Surrogate-model predictions

red copper oxide (space group Pn$\bar{3}$m, #224), defect pair of a substitutional niobium impurity at the copper site and a substitutional lanthanum impurity at the copper site (NbCu–LaCu) | ML-predicted HSE06 | binding energy (positive = bound) for neutral defects 0.49 eV
monoclinic hafnium(IV) oxide (space group P2$_1$/c, #14), defect pair of the copper interstitial and a substitutional cadmium impurity at the hafnium site (Cu$_\text{i}$–Cd$_\text{Hf}$) | ML-estimated HSE06 | binding energy (positive = bound) for Fermi energy at the conduction band edge 0.17 eV
zinc-blende Si$_{0.5}$Ge$_{0.5}$ (space group F$\bar{4}$3m, #216), defect pair of a substitutional palladium impurity at the silicon site and a substitutional gallium impurity at the germanium site (PdSi–GaGe), an ordered alloy | ML-predicted HSE06 (remark: shallow levels aren't counted) | transition level ε(−1/−2) measured from the VBM 0.95 eV
bixbyite diindium trioxide (space group Ia$\bar{3}$, #206), defect pair of the indium vacancy and a substitutional hafnium impurity at the indium site (VIn–HfIn) | ML-predicted HSE06 | binding energy (positive = bound) for Hf$_\text{In}^{•}$ + V$_\text{In}$′′′ ⇌ (Hf$_\text{In}$-V$_\text{In}$)′′ 1.51 eV
diamond cubic Si (space group Fd-3m), Ge on Si's site next to interstitial Ni | surrogate HSE06 | binding energy (positive = bound) for Fermi energy at mid-gap -0.07 eV
4H-SiC (space group P63mc), Ga on Si's site next to interstitial N | ML-HSE06 | binding energy (positive = bound) for Ga$_\text{Si}^{×}$ + N$_\text{i}^{•}$ ⇌ (Ga$_\text{Si}$-N$_\text{i}$)$^{•}$ 1.15 eV
ordered In$_{0.5}$Ga$_{0.5}$As (space group P$\bar{4}$m2, #115), diffusion of interstitial manganese, ordered zinc-blende, +3 charge state | estimated r2SCAN | migration barrier 0.87 eV
wurtzite GaN (space group P63mc), O on N's site next to Y on Ga's site | ML-HSE06 | binding energy (positive = bound) for Fermi energy at the valence band edge 0.45 eV
C (space group Fd-3m), O on C's site next to interstitial Fe | estimated HSE06 (remark: shallow levels aren't counted) | transition level ε(0/−1) measured from the VBM 3.68 eV
ordered Hf$_{0.5}$Zr$_{0.5}$O$_2$ (space group Pc, #7), defect pair of a substitutional nitrogen impurity at the oxygen site and a substitutional manganese impurity at the zirconium site (NO–MnZr), an ordered alloy | surrogate HSE06 (remark: shallow levels aren't counted) | transition level ε(−3/−4) measured from the VBM 4.87 eV
ZrO2 (space group P21/c), Zn migration by the interstitial mechanism, monoclinic, charge +2 | ML-r2SCAN | migration barrier 2.22 eV
titanium disilicide (space group Fddd, #70), carbon–vacancy pair moving on the silicon sublattice, C54 | estimated r2SCAN | migration barrier 1.04 eV
scandium sesquioxide (space group Ia$\bar{3}$, #206), diffusion of interstitial bromine, bixbyite, -1 charge state | ML-predicted HSE06 | migration barrier 1.66 eV
rutile germanium(IV) oxide, defect pair of a substitutional aluminum impurity at the germanium site and a substitutional silver impurity at the germanium site (AlGe–AgGe) | surrogate HSE06 (remark: shallow levels aren't counted) | transition level ε(−3/−4) measured from the VBM 2.54 eV
nickel (space group Fm$\bar{3}$m, #225), ruthenium–vacancy pair moving on the nickel sublattice, fcc | estimated r2SCAN | migration barrier 1.36 eV
zinc monosulfide (space group F$\bar{4}$3m, #216), diffusion of interstitial ruthenium, zinc-blende, +1 charge state | ML-predicted HSE06 | migration barrier 0.79 eV
hexagonal lanthanum sesquioxide (space group P$\bar{3}$m1, #164), defect pair of a substitutional carbon impurity at the oxygen site and a substitutional carbon impurity at the oxygen site (CO–CO) | ML-predicted HSE06 | binding energy (positive = bound) for neutral defects 3.75 eV
α-quartz silicon(IV) oxide, defect pair of the lithium interstitial and a substitutional niobium impurity at the silicon site (Li$_\text{i}$–Nb$_\text{Si}$) | estimated HSE06 (remark: shallow levels aren't counted) | transition level ε(0/−1) measured from the VBM 7.28 eV
zinc-blende aluminium arsenide, defect pair of a substitutional zirconium impurity at the aluminum site and a substitutional calcium impurity at the aluminum site (ZrAl–CaAl) | surrogate HSE06 | binding energy (positive = bound) for Fermi energy at the valence band edge 0.11 eV
θ-Al2O3 (space group C2/m), Nb on Al's site next to interstitial Cl | ML-predicted HSE06 | binding energy (positive = bound) for Fermi energy at the conduction band edge 0.65 eV
tantalum(IV) carbide (space group Fm$\bar{3}$m, #225), molybdenum–vacancy pair moving on the carbon sublattice, rock-salt | surrogate r2SCAN | migration barrier 4.15 eV
wurtzite aluminium nitride, defect pair of the cobalt interstitial and a substitutional beryllium impurity at the aluminum site (Co$_\text{i}$–Be$_\text{Al}$) | ML-HSE06 | binding energy (positive = bound) for Be$_\text{Al}$′ + Co$_\text{i}^{•}$ ⇌ (Be$_\text{Al}$-Co$_\text{i}$)$^{×}$ 1.25 eV
diamond-cubic germanium (space group Fd$\bar{3}$m, #227), defect pair of substitutional tellurium and substitutional sulfur (TeGe–SGe) | ML-HSE06 (remark: shallow levels aren't counted) | transition level ε(+2/0) measured from the VBM 0.65 eV
disilicon dinitride oxide (space group Cmc2$_1$, #36), defect pair of the sodium interstitial and the sodium interstitial (Na$_\text{i}$–Na$_\text{i}$) | surrogate HSE06 (remark: shallow levels aren't counted) | transition level ε(0/−2) measured from the VBM 6.38 eV
BN (space group F-43m), O on N's site next to Sb on B's site | ML-predicted HSE06 | binding energy (positive = bound) for Fermi energy at mid-gap 0 eV
zinc-blende GaP (space group F-43m), Ag on Ga's site next to S on P's site | estimated HSE06 (remark: shallow levels aren't counted) | transition level ε(0/−1) measured from the VBM 0.47 eV
cadmium(II) telluride (space group F$\bar{4}$3m, #216), diffusion of interstitial nitrogen, zinc-blende, -1 charge state | ML-estimated r2SCAN | migration barrier 0.98 eV
zinc-blende ZnSe (space group F-43m), Ga on Zn's site next to Zr on Zn's site | surrogate HSE06 | binding energy (positive = bound) for Ga$_\text{Zn}^{•}$ + Zr$_\text{Zn}^{••}$ ⇌ (Ga$_\text{Zn}$-Zr$_\text{Zn}$)$^{•••}$ -0.56 eV
beta-trisilicon tetranitride, defect pair of a substitutional strontium impurity at the silicon site and a substitutional phosphorus impurity at the nitrogen site (SrSi–PN) | surrogate HSE06 | binding energy (positive = bound) for P$_\text{N}^{••}$ + Sr$_\text{Si}^{•}$ ⇌ (P$_\text{N}$-Sr$_\text{Si}$)$^{•••}$ 4.01 eV
zinc-blende gallium(III) antimonide, defect pair of a substitutional silicon impurity at the antimony site and a substitutional sulfur impurity at the antimony site (SiSb–SSb) | ML-estimated HSE06 | binding energy (positive = bound) for S$_\text{Sb}^{•}$ + Si$_\text{Sb}$′ ⇌ (S$_\text{Sb}$-Si$_\text{Sb}$)$^{×}$ 0.19 eV
β-gallium sesquioxide (space group C2/m, #12), defect pair of a substitutional antimony impurity at the gallium site and a substitutional aluminum impurity at the gallium site (SbGa–AlGa) | estimated HSE06 | binding energy (positive = bound) for neutral defects 0.04 eV
zinc-blende indium monophosphide (space group F$\bar{4}$3m, #216), defect pair of a substitutional titanium impurity at the indium site and a substitutional nitrogen impurity at the phosphorus site (TiIn–NP) | estimated HSE06 | binding energy (positive = bound) for N$_\text{P}^{×}$ + Ti$_\text{In}^{•}$ ⇌ (N$_\text{P}$-Ti$_\text{In}$)$^{•}$ -0.09 eV